Machine-learning estimates, not calculations

monoclinic ZrO2 [P21/c], In_Zr-Ti_Zr pair by ML-predicted HSE06 → binding energy of the neutral pair 0.22 eV